Mn2W3O8 (space group P63mc); ML-r2SCAN+U shifted to the HSE06 gap; 589 nm absorption coefficient due to k-conserving transitions 0 per μm
tetragonal AgBr8Ca2La (space group I4/mmm, #139); ML-r2SCAN shifted to the HSE06 gap; 589 nm absorption coefficient due to k-conserving transitions 0 per μm
monoclinic Ca2HgO6Te (space group C2/m, #12); ML-r2SCAN shifted to the HSE06 gap; 589 nm absorption coefficient due to k-conserving transitions 0 per μm
trigonal As2Co3O16PTi2 (space group P-31c, #163); ML-r2SCAN+U shifted to the HSE06 gap; 589 nm absorption coefficient due to k-conserving transitions 0 per μm
rhombohedral Fe2LiO8Rh3 (space group R3m, #160); ML-r2SCAN+U shifted to the HSE06 gap; 589 nm absorption coefficient due to k-conserving transitions 0 per μm
monoclinic CeO9V3 (space group C2/m, #12); ML-r2SCAN+U shifted to the HSE06 gap; 589 nm absorption coefficient due to k-conserving transitions 1 per μm
BaAu2Cl4F4 (space group P21/c); ML-r2SCAN+U shifted to the HSE06 gap; 589 nm absorption coefficient due to k-conserving transitions 0 per μm
tetragonal AsF5ORb2 (space group I4mm, #107); ML-r2SCAN shifted to the HSE06 gap; 589 nm absorption coefficient due to k-conserving transitions 0 per μm